| Formula | Symmetry | Method | Result |
|---|---|---|---|
| Sc10NiMo2N9 | R3m | ML-r2SCAN | ħω_p 2.32 eV |
| Ag7Zr2 | P-31m | ML-r2SCAN | ħω_p 3.74 eV |
| Mg3In2Sb | Immm | ML-r2SCAN | ħω_p 6.54 eV |
| Sc2NiRh3 | R-3m | ML-r2SCAN | ħω_p 3.90 eV |
| Zr3ScN5 | Cmcm | ML-r2SCAN | r2SCAN plasma frequency 1.32 eV |
| TiSiMn | Amm2 | ML-r2SCAN | ħω_p 1.66 eV |
| Sr2Pd2Ti3 | P-1 | ML-r2SCAN | ħω_p 1.81 eV |
| PdCo4Au | P4/mmm | ML-r2SCAN | ħω_p 6.35 eV |
| La6ScTi7Nb12Rh4 | I-4m2 | ML-r2SCAN | ħω_p 2.64 eV |
| BeCoCuGe2 | I-4m2 | ML-r2SCAN | ħω_p 4.47 eV |
| Ca2Ag5Al5 | Pmmm | ML-r2SCAN | ħω_p 5.10 eV |
| LaBi4Al | P-6m2 | ML-r2SCAN | ħω_p 3.57 eV |
| Mg8OAg2 | C2/m | ML-r2SCAN | ħω_p 5.43 eV |
| Ba13Rh | C2/m | ML-r2SCAN | ħω_p 1.31 eV |
| Y3MgGa | I-4m2 | ML-r2SCAN | ħω_p 1.94 eV |
| La5Ca2In | Fmm2 | ML-r2SCAN | ħω_p 1.89 eV |
| Zn8Sn | I4/mmm | ML-r2SCAN | ħω_p 9.54 eV |
| CaY3Ag2 | P4/mmm | ML-r2SCAN | ħω_p 3.08 eV |
| Ba2Sr | I4/mmm | ML-r²SCAN+rVV10, from the Fermi surface | average unscreened plasma frequency 2.04 eV |
| Mn4Ru2PdAl | R-3m | ML-r2SCAN | ħω_p 2.84 eV |
| Sc2TeS | P-6m2 | ML-r2SCAN | ħω_p 2.23 eV |
| Tl4Nb | I4/m | ML-r2SCAN | ħω_p 4.17 eV |
| FeCoGe2 | P4/mmm | ML-r2SCAN | ħω_p 4.59 eV |
| BaLa2Pt | R3m | ML-r2SCAN | ħω_p 1.96 eV |